Properties predicted by machine learning for materials that may not exist (not simulated directly):

## amorphous As55Mg45 oxide
an ML model of a learned potential results
mass density: 3.51 g/cc

## non-crystalline S42Te22Ge13Si12Sb11
an ML model of a learned potential results
mass density: 3.55 g/cc

## non-crystalline Si0.81Ta0.19O1.07N0.68
an ML model of a learned potential results
mass density: 3.76 g/cc

## non-crystalline SiO2-La2O3 (molar ratio 70.1:29.9)
an ML model of a learned potential results
mass density: 4.36 g/cc

## amorphous Ti65Si35 oxide
an ML model of a learned potential results
mass density: 3.34 g/cc

## amorphous Ge26La14Sb10S50
an ML model of a learned potential results
mass density: 4.26 g/cc

## non-crystalline SiO2-TiO2 (35 mol% TiO2, balance SiO2)
an ML model of a learned potential results
mass density: 2.63 g/cc

## amorphous Ti45S42Ta13 oxynitride with 30% N
an ML model of a learned potential results
mass density: 4.36 g/cc

## non-crystalline Si0.64Sc0.36O1.54N0.19
an ML model of a learned potential results
mass density: 2.82 g/cc

## non-crystalline Se60Ga21Te19
an ML model of a learned potential results
mass density: 4.75 g/cc

## amorphous Al67Sb33 oxide
an ML model of a learned potential results
mass density: 3.74 g/cc

## non-crystalline Y0.65Si0.22Mg0.13O1.14N0.27
an ML model of a learned potential results
mass density: 4.50 g/cc

## amorphous Al53As26Ta21 oxide
an ML model of a learned potential results
mass density: 4.27 g/cc

## non-crystalline Ta2O5-Al2O3-SiO2-SrO (molar ratio 29.1:28.3:22:20.5)
an ML model of a learned potential results
mass density: 4.97 g/cc

## non-crystalline Se58S17Ge16As9
an ML model of a learned potential results
mass density: 3.68 g/cc

## non-crystalline Se89Ga11
an ML model of a learned potential results
mass density: 4.20 g/cc

## non-crystalline Si32Ge25Te20Se18Sb5
an ML model of a learned potential results
mass density: 4.33 g/cc

## non-crystalline Sc2O3-Al2O3-GeO2 (molar ratio 62.5:16.1:21.4)
an ML model of a learned potential results
mass density: 3.74 g/cc

## non-crystalline Te47Sb29Ga24
an ML model of a learned potential results
mass density: 5.61 g/cc

## non-crystalline Si27Se21Ge20Sb17Ga15
an ML model of a learned potential results
mass density: 4.67 g/cc

## amorphous silicon aluminum lanthanum oxynitride (Al/(Si+Al+La) = 0.32, La/(Si+Al+La) = 0.21, N/(N+O) = 0.39)
an ML model of a learned potential results
mass density: 3.81 g/cc

## non-crystalline As40Se35Te25
an ML model of a learned potential results
mass density: 4.72 g/cc

## amorphous Si12Ge19Te36Se33
an ML model of a learned potential results
mass density: 4.37 g/cc

## non-crystalline MgO-Sc2O3-SiO2 (molar ratio 53:20.5:26.5)
an ML model of a learned potential results
mass density: 3.21 g/cc